However they are worded, all statements below give machine-learned estimates of the named method's results, not calculations or measurements. Some random noise has been added.

Within the ML-predicted r2SCAN+rVV10 approximation, the interfacial work of separation (both surfaces relaxed, impurity retained by the one that binds it more strongly) for the Ag(111)-on-OsO2(101) (rutile structure) interface carrying Al at a coverage of 0.92 ML (remark: this method has passed no lab check, and failed one on pairs that react) takes the value 2.49 J/m2.
The bulk-to-interface segregation energy obtained with ML-predicted r2SCAN for the Ni interstitial located at the SiGe(110)/Hf5Ge3 boundary (remark: an idealized interface) is about -1.07 eV.
The ML-predicted r2SCAN relaxed interfacial work of separation for the TiAl(101)/tetragonal zirconia-type HfO2(101) junction incorporating S at 0.29 monolayer coverage (remark: not checked against measurements) is 0.59 J/m2.
For bulk hexagonal BN with the Sc_B substitutional defect sitting right next to the N interstitial, the ML-predicted HSE06 binding energy (energy released when two neutral defects form a neutral pair) is 0.80 eV.
Here the work of separation for Mo(110) on Sr-ended SrHfO3(010) (orthorhombic perovskite structure) with Zr at a dose of 1.1e15 cm^-2 where the two meet (remark: this method failed a lab check: a work of adhesion's change between two substrates) is given by ML-predicted r2SCAN+rVV10 as 1.3 J/m².
The ML-predicted HSE06 result for the pairwise binding energy of a single N vacancy in GaN (P63mc) after capturing the Ni interstitial (remark: all defects neutral) is 3.2 eV.
Q: What is the ML-predicted r2SCAN interfacial segregation energy for a single Bi atom replacing Si placed at the HfRu-on-Si(001) interface (remark: an idealized interface)? A: -0.7 eV.
Method: ML-predicted HSE06; property: pair dissociation energy (energy needed to split the neutral pair into isolated neutral defects); structure: the nearest-neighbour pair of one Cd atom in place of a host Ge atom and an extra Cr atom between lattice sites in SiGe (F-43m); value: 1.6 eV.
